Surrogate-model predictions

At the ML-HSE level, W on Al's site next to Zr on Al's site in alpha-Al2O3 in R-3c shows an Eb (W_Al′′ + Zr_Al^× → (W_Al-Zr_Al)′′, energy released on pairing) of 1.81 eV.

At the ML-estimated HSE level, a pair made of a C-site vacancy and a P-for-Si substitution in 4H-silicon carbide shows an Eb (P_Si^• + V_C^•• → (P_Si-V_C)^•••, energy released on pairing) of -0.62 eV.

According to ML-predicted r²SCAN, vacancy-assisted diffusion of substitutional Be on Zr sites in zirconium dioxide in P42/nmc (tetragonal, charge state -6) has a migration barrier of 2.23 eV.

At the ML-predicted HSE level, a pair made of a Hf interstitial and an In-for-Hf substitution in monoclinic hafnia in P21/c shows an Eb (In_Hf′ + Hf_i^• → (In_Hf-Hf_i)^×, energy released on pairing) of 0.84 eV.

At the ML-HSE level, a pair made of a Zr-for-Al substitution and a Sc-for-Al substitution in wurtzite aluminum nitride in P63mc shows an Eb (Sc_Al^× + Zr_Al^× → (Sc_Al-Zr_Al)^×, energy released on pairing) of 0.35 eV.

At the ML-predicted HSE level, a pair made of a Ta-for-Ti substitution and an Al-for-Ti substitution in rutile (titania) shows an Eb (Al_Ti^× + Ta_Ti^• → (Al_Ti-Ta_Ti)^•, energy released on pairing) of 0.05 eV.

At the estimated HSE level, a pair made of an interstitial Cr atom and a substitutional S atom in silicon-I (remark: shallow levels aren't counted) shows a double donor level (2+/+) above Ev of 0.1 eV.

According to ML-HSE, a pair made of an O-site vacancy and an As-for-Ga substitution in β-gallium(III) oxide (remark: shallow levels aren't counted) has a transition level (2+/0) above Ev of 2.95 eV.

At the ML-HSE level, a pair made of a Si-site vacancy and a C-for-O substitution in α-quartz silicon dioxide shows an Eb (C_O^× + V_Si′ → (C_O-V_Si)′, energy released on pairing) of 6.52 eV.

At the ML-predicted HSE level, a pair made of an interstitial C atom and a Si-for-N substitution in wurtzite gallium(III) nitride in P63mc shows an Eb (neutral defects, energy released on pairing) of 2.11 eV.